A fitted model's guesses for possibly hypothetical materials.

- K4Na2Pb3S9 (space group P-1): ML-r²SCAN shifted to the HSE06 gap birefringence Δn at long wavelengths 0.116
- GaBe (space group Pm-3m): ML-DFT (r2SCAN) imaginary part of the interband dielectric function at 0.75 eV 32.5
- Rb2TiBrCl5 (space group I4mm): ML-r²SCAN+rVV10 effective electron mass in the c direction 3.8 m0
- Cs3Y3HfS8 (space group R-3m): ML-r²SCAN+rVV10 and r²SCAN strongest IR peak position 196 cm^-1